Machine-learning estimates, not calculations

According to ML-predicted HSE06, one N atom in place of a host O atom directly beside one S atom in place of a host O atom in rhombohedral perovskite LaAlO3 has a binding energy associated with N_O(+3) + S_O(+2) → N_O–S_O(+5) of 1 eV.
At the ML-predicted HSE06 level, Ba occupying one Zr site with F at an interstitial site as its nearest neighbour in HfZrO4 [Pc] (an ordered alloy) shows a binding energy of the 0 complex of 1.33 eV.
According to ML-predicted HSE06, the As_Ti-Si_Ti complex in rutile TiO2 [P42/mnm] has a Fermi-level-dependent binding energy at mid-gap of 0.13 eV.
At the surrogate HSE06 level, the nearest-neighbour pair of Al on the Ga sublattice and Si occupying one N site in wurtzite GaN shows a binding energy (attraction positive) for Al_Ga(0) + Si_N(+3) → Al_Ga–Si_N(+3) of 0.29 eV.
According to estimated HSE06, lanthanum replacing a zirconium atom next to a Ni_i interstitial in monoclinic ZrO2 has a binding energy in the neutral charge state of 2.98 eV.
According to ML-HSE06, a nearest-neighbor pair of an O atom at an interstitial site and a S atom occupying a Ge site in diamond-cubic Ge [Fd-3m] has a complex binding energy for total charge 0 of 0.62 eV.
According to estimated HSE06, substitutional Sn on the Al site adjacent to one In atom in place of a host Al atom in alpha-Al2O3 has a binding energy (positive if they attract) (In_Al(0) + Sn_Al(-1) → In_Al–Sn_Al(-1)) of 0.24 eV.
According to surrogate HSE06, substitutional Zn on the Ga site and the Cd-on-Ga substitution side by side in β-Ga2O3 has an energy released by the reaction Cd_Ga(-1) + Zn_Ga(-1) → Cd_Ga–Zn_Ga(-2) of -0.39 eV.
At the ML-predicted HSE06 level, substitutional Li on the Hf site in the first coordination shell of the Li interstitial in monoclinic HfO2 shows a binding energy of the complex formed via Li_Hf(-3) + Li_i(+1) → Li_Hf–Li_i(-2) of 1.87 eV.
According to estimated HSE06, the Y_Si substitutional defect in the first coordination shell of an interstitial H atom in beta-Si3N4 [P63/m] has a binding energy (positive if they attract) (Fermi level at the conduction band's bottom) of -0.19 eV.
At the ML-predicted HSE06 level, a complex of a Be_C substitution and Ga on the C site in C [Fd-3m] shows a fixed-charge binding energy for Be_C(+1) + Ga_C(0) → Be_C–Ga_C(+1) of 4.86 eV.
At the ML-estimated HSE06 level, the nearest-neighbour pair of one B atom in place of a host Sn atom and substitutional Y on the Sn site in litharge-type SnO shows a neutral-state association energy of 0.76 eV.
According to ML-HSE06, Zr on Al's site next to interstitial Ni in wurtzite AlN has a stabilization energy of the pair in Zr_Al(0) + Ni_i(0) → Zr_Al–Ni_i(0) of 0.69 eV.
According to estimated HSE06, a complex of an extra Be atom between lattice sites and substitutional Cl on the O site at nearest-neighbour separation in wurtzite ZnO [P63mc] has an energy lowering upon pairing, Cl_O(+1) + Be_i(+2) → Cl_O–Be_i(+3) of -1.07 eV.
According to estimated HSE06, a C atom occupying a P site next to a Co_i interstitial in zinc-blende InP has a reaction energy gain for C_P(-1) + Co_i(+2) → C_P–Co_i(+1) of 0.96 eV.
According to ML-predicted HSE06, Se substituting for C directly beside N substituting for C in 4H-SiC has a binding energy with the Fermi level at the valence band's top of -0.84 eV.
At the estimated HSE06 level, Zn substituting for Mo as a nearest neighbour of one Mg atom in place of a host Mo atom in bulk 2H-MoS2 shows an association energy for Mg_Mo(-1) + Zn_Mo(-1) → Mg_Mo–Zn_Mo(-2) of 0.77 eV.
According to ML-estimated HSE06, a single I atom replacing Te in the first coordination shell of B substituting for Cd in cubic CdTe has a binding energy evaluated at the valence band's top of -0.36 eV.
At the ML-predicted HSE06 level, C on the Mg site next to Cd replacing a Mg atom in rock-salt MgO shows a binding energy (positive if they attract) (Fermi level at the valence band's top) of 0.02 eV.
According to estimated HSE06, the Cr_i-K_i pair in diamond cubic Si [Fd-3m] has an energy gain upon Cr_i(0) + K_i(+1) → Cr_i–K_i(+1) of 0.31 eV.
According to surrogate HSE06, a complex of Mn at a site normally held by Si and B at a site normally held by Ge at nearest-neighbour separation in zinc-blende SiGe (an ordered alloy) has a complex binding energy, B_Ge(-1) + Mn_Si(0) → B_Ge–Mn_Si(-1) of 0.22 eV.
According to surrogate HSE06, the nearest-neighbour configuration of a single N interstitial and one Ga atom in place of a host In atom in cubic In2O3 has a binding energy (positive if they attract) (Ga_In(0) + N_i(-1) → Ga_In–N_i(-1)) of 0.28 eV.
According to ML-predicted HSE06, Ba at a site normally held by Ga as a nearest neighbour of In occupying one Ga site in 3C-GaP has a binding energy (positive if they attract) (Ba_Ga(+1) + In_Ga(0) → Ba_Ga–In_Ga(+1)) of 0.1 eV.
According to ML-predicted HSE06, a complex of rhenium substituting for indium and scandium in place of one indium atom in CuAu-type InGaAs2 (an ordered alloy) has an energy gain upon Re_In(0) + Sc_In(0) → Re_In–Sc_In(0) of 0.03 eV.